Estimates for ideal, clean interfaces

We ran surrogate r²SCAN+rVV10 on orthorhombic V₃B₄ (001) on an orthorhombic WP₂ (111) substrate and found that its work of separation is 4.3 J/m².
We ran surrogate r²SCAN+rVV10 on P-31m Ta2N(10-10) on P-3m1 Tm2O2S(01-11) (remark: this method failed a lab check: work of separation) and found that its work of separation is 2.4 J/m².
We ran surrogate r²SCAN+rVV10 on hexagonal Lu (101̄1) on an orthorhombic YGe (001) substrate and found that its work of separation is 2.1 J/m².
When cubic ZnSe (110) on an orthorhombic BiTaO₄ (010) substrate is calculated with surrogate r²SCAN+rVV10, the work of separation is 0.4 J/m².
We ran surrogate r²SCAN+rVV10 on tetragonal YSi₂ (001) on a cubic Nb (100) substrate and found that its work of separation is 4.2 J/m².
When hexagonal Ti₅Si₃ (0001) on a hexagonal LiPd (0001) substrate is calculated with surrogate r²SCAN+rVV10, the work of separation is 3.8 J/m².
When the interface between Ni (001) and TeO₂ (101) is calculated with surrogate r²SCAN+rVV10 (remark: this method failed a lab check: a work of adhesion's change between two substrates), the work of separation is 1.5 J/m².
We ran surrogate r²SCAN+rVV10 on hexagonal SrPd₅ (0001) on a cubic Ac (111) substrate and found that its work of separation is 4 J/m².
We ran surrogate r²SCAN+rVV10 on P6/mmm YSi2(11-20) on Pmn21 Cu2ZnSiS4(010) (remark: this method failed a lab check: work of separation) and found that its work of separation is 0.8 J/m².
We ran surrogate r²SCAN+rVV10 on orthorhombic Bi₂TeO₆ (110) on a cubic RbF (100) substrate and found that its work of separation is 0.5 J/m².
When cubic LaNi₂ (100) on a hexagonal BN (0001) substrate is calculated with surrogate r²SCAN+rVV10 (remark: this method failed a lab check: work of separation), the work of separation is 0.6 J/m².
We ran surrogate r²SCAN+rVV10 on cubic Ni₃Si (110) on a trigonal Pr₂O₃ (0001) substrate (remark: this method failed a lab check: work of separation) and found that its work of separation is 2.1 J/m².
When the interface between Fe (110) and Sr-terminated SrHfO₃ (010) is calculated with surrogate r²SCAN+rVV10 (remark: this method failed a lab check: a work of adhesion's change between two substrates), the work of separation is 1.5 J/m².
When Cmce CoGe2(201) on I4/mcm Ta2B(101) is calculated with surrogate r²SCAN+rVV10, the work of separation is 3.9 J/m².
When cubic LaH₂ (111) on a cubic KH (100) substrate is calculated with surrogate r²SCAN+rVV10 (remark: this method failed a lab check: work of separation), the work of separation is 0.4 J/m².
When P21/m TaSe3(001) on P21/m MoTe2(001) is calculated with surrogate r²SCAN+rVV10, the work of separation is 0.3 J/m².